# ML estimates for real and hypothetical materials

ML-r2SCAN run on Tm₅Mg₂S₈ (Immm, No. 71), Mg–S antisite pair, charge: 0 finished: swap energy ΔE_swap for two nearby atoms = 5.47 eV
ML-r²SCAN with HSE06 band edges run on RuB₂–AlN(0001̄) interface (remark: this method failed a lab check) finished: ΦBn = 1.79 eV
ML-r2SCAN run on Al₃TeS₂ (Cm, No. 8), neutral Va_S center, S-rich regime finished: formation energy = 3.61 eV
ML-HSE06 run on Sr2CuO2Br (R-3m), N on O's site (remark: further charges may be stable) finished: transition level ε(1-/0) measured from the VBM = 2.28 eV
ML-r²SCAN+rVV10 run on 2L-NbNi₂S₃ (remark: this method failed a lab check) finished: work of separation W_sep = 0.359 J m⁻²
ML-r²SCAN+rVV10 run on La12Y4C4N5 (P-1), neutral N vacancy, N-rich finished: formation energy = 3.71 eV
ML-r2SCAN run on CaAl₄O₇ (C2/c, No. 15), at T = 300 K finished: kL (no isotope scattering) = 9.8 W/(m K)
ML-r²SCAN+U and HSE06 run on LiMnYF₆ (P321, No. 150) finished: ε∞ = 2.17
ML-r2SCAN run on Ca₆MnCu₂₂(210) surface (Fm3̄m, No. 225) finished: r2SCAN-calculated fluorine adsorption energy ΔE_F = -2.61 eV
ML-r²SCAN+rVV10 run on Bi₂ZrS₅(211) surface (Pnma, No. 62) finished: surface energy per unit area = 0.49 J m⁻²
ML-HSE06 run on BiNbO₄ (P1̄, No. 2), W_Nb center (remark: further charges may be stable) finished: transition level ε(0/1+) measured from the VBM = 3.11 eV
ML-r2SCAN run on amorphous SiO₂/HfO₂ interface modified by an oxide layer of 50 at.% Be and 50 at.% W on a cation basis (remark: a learned potential made the glass; this method failed a lab check; the HfO2 is largely crystalline) finished: threshold voltage shift = 0.010 V
ML-r2SCAN run on AgZnGaSe3 (Cm), (010) surface finished: IP = 5.76 eV
ML-r2SCAN run on BaPdNbO₆(112̄2) surface (P312, No. 149) finished: surface energy per unit area = 0.60 J m⁻²
ML-r2SCAN run on LiZrIrSi (F-43m) finished: mh* = 0.80 m_0
ML-r2SCAN run on C₄₀H₂₆K₂O₈(111̄) surface (C2/c, No. 15) finished: H₂O adsorption energy (r2SCAN) = -0.66 eV
ML-r²SCAN+rVV10 run on C₁₃H₁₂O₂S₂ (P2₁, No. 4) finished: E_f = -0.10 eV/atom
ML-r²SCAN with HSE06 band edges run on Ga₄TiO₈ (C2/m, No. 12), Nb_Ti center, under the most favorable growth conditions for the defect (remark: further charges may be stable) finished: defect formation energy at mid-gap = -0.60 eV
ML-r²SCAN+U run on Li₂Cr₂Ni₃Ge₃O₁₃ (Cmm2, No. 35) (remark: without LO-TO splitting) finished: highest Γ-point phonon frequency = 759 1/cm
ML-HSE06 run on Sr2WN3 (P-1), (001) surface, from the bulk band edges finished: IP = 3.67 eV
ML-GW (G0W0 from r²SCAN) run on C₁₆H₂₀BrN (P2₁, No. 4) finished: predicted band gap = 6.20 eV
ML-r²SCAN+rVV10 run on Ba₂IrSi (R3m, No. 160) finished: bulk elastic modulus = 23.2 GPa
ML-r2SCAN run on Cs₄PrDy₂BiS₈ (C2/m, No. 12) (remark: 4f levels left out) finished: predicted band gap = 2.65 eV
ML-r²SCAN+rVV10 with HSE06 band edges run on rhombohedral LaAlO₃(101̄4)/BaF₂(110) stack finished: valence band offset of LaAlO₃ with respect to BaF₂ = 3.06 eV